Surrogate-model predictions

Task: estimate the surrogate r²SCAN+rVV10 result for fcc Pt (110) deposited on fcc Pd (100).
Answer: work of separation 3.57 J/m^2

Task: estimate the surrogate r²SCAN+rVV10 result for P-3m1 TiTe2(0001) on Fm-3m PbTe(100) (remark: this method failed a lab check: work of separation).
Answer: work of separation 0.37 J/m^2